compound, space group, case, method, energy of formation [eV]
SbTeSe4, P2/m, "neutral Sb vacancy, Sb-rich", ML-r²SCAN+rVV10, 1.58
TlRhSe2, R-3m, "neutral Se vacancy, Se-rich", ML-r²SCAN, 2.33
NiMoS4, "P2_1/c, #14", "neutral vacancy on the Ni sublattice, in the nickel-rich limit", ML-r²SCAN, 1.56
Ca5Ta2, "C2/c, #15", "neutral vacancy on the Ta sublattice, in the tantalum-rich limit", ML-r²SCAN, 1.10
InRh4, "Pnnm, #58", "neutral vacancy on the In sublattice, in the indium-rich limit", ML-r²SCAN, 2.80
TlCa3InTe4, "P3m1, #156", "neutral vacancy on the Te sublattice, in the tellurium-rich limit", ML-r²SCAN, 3.11
MgFeAlO4, P4122, "neutral O vacancy, O-rich", ML-r²SCAN+U, 5.31
Zr2ZnIn, "P4/mmm, #123", "neutral vacancy on the Zr sublattice, in the zirconium-rich limit", ML-r²SCAN, 1.86
YGa9Ge2B3, "Pmma, #51", "neutral vacancy on the Ga sublattice, in the gallium-rich limit", ML-r²SCAN, 0.29
TiNiGe, Pnma, "neutral Ge vacancy, Ge-rich", ML-r²SCAN, 3.59
ZnTaWN3, "P3m1, #156", "neutral vacancy on the Ta sublattice, in the tantalum-rich limit", ML-r²SCAN, 2.89
GdTaAg, "P-62m, #189", "neutral vacancy on the Gd sublattice, in the gadolinium-rich limit", ML-r²SCAN, 2.89
NbSi2, "P6_222, #180", "neutral vacancy on the Nb sublattice, in the niobium-rich limit", ML-r²SCAN, 4.08
ScMn2Pt9, "P4/mmm, #123", "neutral vacancy on the Pt sublattice, in the platinum-rich limit", ML-r²SCAN, 1.64
YPdGa, "Pnma, #62", "neutral vacancy on the Ga sublattice, in the gallium-rich limit", ML-r²SCAN, 1.98
Nd2MgGe2, "P4/mbm, #127", "neutral vacancy on the Ge sublattice, in the germanium-rich limit", ML-r²SCAN, 2.54
Er5OsGe3, "P6_3/mcm, #193", "neutral vacancy on the Ge sublattice, in the germanium-rich limit", ML-r²SCAN, 2.76
CaCuN, "P4/mmm, #123", "neutral vacancy on the N sublattice, in the nitrogen-rich limit", ML-r²SCAN, 2.40
MgBe3Te4, "P-43m, #215", "neutral vacancy on the Te sublattice, in the tellurium-rich limit", ML-r²SCAN+rVV10, 4.12
MgAl3Ag2Pd12, Fm-3m, "neutral Ag vacancy, Ag-rich", ML-r²SCAN+rVV10, 1.22
Pd2MnAl, Fm-3m, "neutral Al vacancy, Al-rich", ML-r²SCAN, 2.59
SrRu2Ge2, "I4/mmm, #139", "neutral vacancy on the Ge sublattice, in the germanium-rich limit", ML-r²SCAN, 4.15
Cu2CdSiSe4, Pmn21, "neutral Se vacancy, Se-rich", ML-HSE06, 2.59
Sr2PtSn3, "Cm, #8", "neutral vacancy on the Sr sublattice, in the strontium-rich limit", ML-r²SCAN, 2.43
KMgAs, "P4/nmm, #129", "neutral vacancy on the As sublattice, in the arsenic-rich limit", ML-r²SCAN, 4.10
Na2Ga7Ge, "Cm, #8", "neutral vacancy on the Ge sublattice, in the germanium-rich limit", ML-r²SCAN, 0.99
Na2AlTe, "Fm-3m, #225", "neutral vacancy on the Te sublattice, in the tellurium-rich limit", ML-r²SCAN+rVV10, 3.20
Nb5C6, "P6_3/mcm, #193", "neutral vacancy on the Nb sublattice, in the niobium-rich limit", ML-r²SCAN, 4.34
CaMo5N6, "C2/m, #12", "neutral vacancy on the Ca sublattice, in the calcium-rich limit", ML-r²SCAN, 2.78
PbCu2Ge2O7, "Cmcm, #63", "neutral vacancy on the O sublattice, in the oxygen-rich limit", ML-r²SCAN+U, 2.79
CaTi(AlO3)2, R-3, "neutral O vacancy, O-rich", ML-r²SCAN, 6.53
UW2C3, "C2/m, #12", "neutral vacancy on the C sublattice, in the carbon-rich limit", ML-r²SCAN, 0.99